## non-crystalline Sb16Te78Se6 (at.%)
ML-r2SCAN with HSE06's shift results
remark: a learned potential made the glass; this method failed a lab check
estimated Tauc gap energy ET: 0.50 eV